compound, space group, functional, reflectance (650 nm) [%]
Sc6Ag5Zn, "Cmmm, orthorhombic", ML-DFT-r2SCAN, 46
HfIr6Zn5, "Cmmm, orthorhombic", ML-DFT-r2SCAN, 44
ZnSb5, C2/m, ML-DFT-r2SCAN, 84
Mo2MnW6, "C2/m, monoclinic", ML-DFT-r2SCAN, 59
NIn2Sn3, "Cmmm, orthorhombic", ML-DFT-r2SCAN, 73
La2CoCu6, "C2/m, monoclinic", ML-DFT-r2SCAN, 59
V8SiP3Pt4, P2221, ML-DFT-r2SCAN, 57
Ta2PtSe2, "I4/mmm, tetragonal", ML-r2SCAN+rVV10, 43
Sc4Ti6Nb2V3S30, "P21/m, monoclinic", ML-r2SCAN+rVV10, 37
PtAuTe4, "C2/m, monoclinic", ML-r2SCAN+rVV10, 75
NiNbGa6, "P4/mmm, tetragonal", ML-DFT-r2SCAN, 55
YRh3C, Pm-3m, ML-DFT-r2SCAN, 50